Estimates, from a fitted model

Columns: ML-estimated band gap [electron-volts]; ML-estimated thermal conductivity [W m⁻¹ K⁻¹]; ML-estimated formation enthalpy [eV/atom]
K$_2$Zn(CO$_3$)$_2$ = 5.65, 1.85, -1.88
K$_{1.2}$Rb$_{0.8}$Zn$_3$Se$_4$ (potassium rubidium zinc selenide) = 2.87, 0.96, -1.08
YbTiBi$_2$S$_4$Cl$_5$ = 1.56, 0.77, -1.36
Lu$_{0.6}$Ho$_{0.4}$VO$_4$ (lutetium holmium vanadium oxide) = 3.66, 6.5, -3.15
PrBiTe3 = 0.17, 0.74, -0.91
AgGa0.6In0.4Te2 = 1.15, 1.16, -0.31
K$_9$La$_{13}$Se$_{24}$ (potassium lanthanum selenide) = 2.82, 1.89, -2.05
SrGdAgSe$_3$ (strontium gadolinium silver selenide) = 2.14, 0.97, -1.70